Surrogate-model predictions

Compound, Space group, Case, Method, Result
4H-SiC, -, complex of Ta on the C sublattice and Be on the Si sublattice at nearest-neighbour separation, ML-estimated HSE06, complex binding energy with E_F at the conduction band's bottom 1.9 eV
SnO2, P42/mnm, "C in interstitial configuration in charge state 0, rutile", surrogate r2SCAN, rate-limiting migration barrier 1.58 eV